Machine-learning estimates, not calculations

Calculations on Zr(10-11)/FeP2(101) with ML-r2SCAN+rVV10 (remark: this method failed a lab check: work of separation) yield an interface separation energy of 4.66 J/m².
With ML-r2SCAN+rVV10, we obtain for NbB2(10-11)/LaS(100) an interface separation energy of 1.92 J/m².